As in the Al matrix (T = 450 K) / ML-DFT (r2SCAN) / free energy of grain boundary segregation: -0.50 eV
monoclinic La₂SmInO₆ [P2₁/c] / ML-DFT (r2SCAN) / ε_s: 28.4
NbTaSi [Amm2] / ML-DFT (r2SCAN) / estimated electronic band gap: 0.00 eV
hexagonal ordered W₀.₂₅Mo₀.₇₅S₂ [P6̄m2], sulfur vacancy / ML-r2SCAN+rVV10 with HSE06 band edges (remark: further charges may be stable) / (0/−) level relative to the valence band maximum: 0.85 eV
monoclinic SnTaF₇ [P2₁/m] / ML-DFT (r2SCAN) / ε_elec from r2SCAN: 2.88
amorphous Nb71Ti17Zr12 oxide / ML-r2SCAN+rVV10 (remark: a learned potential made the glass) / modulus of elasticity in tension: 81 GPa
Co2OCl3 [Cm] / ML-r2SCAN+U / electron effective mass: 12.5 m_e
manganese in hexagonal close-packed cobalt at 650 K / ML-DFT (r2SCAN) / free energy of grain boundary segregation: -0.22 eV
glassy Zn₃₉Mg₇.₉In₂.₅O₅₀.₆ / ML-r2SCAN+rVV10 (remark: a learned potential made the glass) / modulus of elasticity in tension: 94 GPa
orthorhombic CrAsS₃ [Pnma], sulfur antisite on the chromium site / ML-r2SCAN with HSE06 band edges (remark: further charges may be stable) / (0/−) level relative to the valence band maximum: 0.92 eV
triclinic La₃NbO₇(102) slab [P1̄], from the bulk band edges / ML-hybrid DFT (HSE06) / ionization energy: 6.70 eV
monoclinic ordered CuInTe₁.₅S₀.₅ [C2], hydrogen interstitial, optimal growth conditions for forming the defect / ML-r2SCAN+rVV10 with HSE06 band edges (remark: further charges may be stable) / defect formation energy with E_F halfway between the VBM and CBM: 1.71 eV
interface of YScO₃ with LaLuO₃, pseudomorphic on BaSnO₃(001) / an ML model of a dielectric-dependent hybrid with spin–orbit coupling (remark: this method failed a lab check) / conduction band offset E_c(LaLuO₃) − E_c(YScO₃): 0.63 eV
trigonal ScFe₃Si₅Ir₃ [P3̄m1] / ML-DFT (r2SCAN) / ω_p: 3.06 eV
Mo(110) on LaGaO3(010) (orthorhombic perovskite structure) / ML-r2SCAN+rVV10 with HSE06 band edges / n-type Schottky barrier: 2.11 eV
Ir₂Si deposited on β-Ga₂O₃(010) / ML-r2SCAN with HSE06 band edges (remark: this method failed a lab check) / n-type Schottky barrier: 0.53 eV
cubic Ra₄Tc₆O₁₉ [I23] / ML-r2SCAN, quasi-harmonic to first order / mean linear thermal expansion coefficient at 300 K from r2SCAN: 6.4 ×10⁻⁶ K⁻¹
interface of BaSnO₃ with Ba₀.₅Pb₀.₅SnO₃, pseudomorphic on PbTiO₃(001) / an ML model of a dielectric-dependent hybrid with spin–orbit coupling (remark: this method failed a lab check) / conduction band offset E_c(Ba₀.₅Pb₀.₅SnO₃) − E_c(BaSnO₃): 0.16 eV
film of hexagonal AlB₂(0001) on trigonal GaAsO₄(011̄2) / ML-r2SCAN+rVV10 (remark: this method failed a lab check) / work per unit area to separate the interface into two free surfaces: 1.91 J m-2
monoclinic MoP₂O₆ [P2₁/m] / ML-DFT (r2SCAN) / directionally averaged lattice thermal conductivity κ_l at 300 K for a monoisotopic composition (Peierls–Boltzmann equation, r2SCAN): 5.8 W/(m K)
Cd2HgF6 [P42/mnm], (100) surface / ML-r2SCAN+U / ionization energy: 8.44 eV
BaScHO2 [P3221] / ML-r2SCAN, without spin-orbit coupling, over all directions / electron effective mass: 1.90 m_e
TaB2C2 [P4/mbm], (112) surface / ML-r2SCAN+rVV10 / surface formation energy: 2.16 J m-2
Sn2Te3S [I212121] / ML-hybrid DFT (HSE06) / estimated electronic band gap: 0.85 eV
cubic SrPd₂(100) on chalcopyrite MgGeP₂(110) / ML-r2SCAN+rVV10 with HSE06 band edges (remark: this method failed a lab check) / n-type Schottky barrier: 0.98 eV
ZrNb3Re4 [Cm] / ML-DFT (r2SCAN) / estimated electronic band gap: 0.00 eV
tetragonal ScNi₂Zn₂ [I4/mmm] / ML-DFT (r2SCAN) / ω_p: 5.33 eV
delta-Ga₂O₃, gallium vacancy (V(Ga)) diffusion, ion charge: 3, path: the easiest / ML-r2SCAN on a learned potential's paths / migration barrier: 1.47 eV
glassy Si₁₈.₃Y₁₀.₉Ti₆O₆₄.₉ / an ML model of a learned potential / density (d): 3.44 g/cm³
tetragonal UMnAu₆(001) slab [P4/mmm] / an ML model of the study of adsorption in HSE06 (starting from r2SCAN's structures) / HSE06 adsorption energy of CO: -0.44 eV
glassy Al₄₀.₁B₃.₂La₂.₃O₂₆.₇N₂₇.₈ / ML-r2SCAN+rVV10 (remark: a learned potential made the glass) / modulus of elasticity in tension: 181 GPa
Ni2TiSi [Fm-3m] / ML-DFT (r2SCAN) / ω_p: 3.90 eV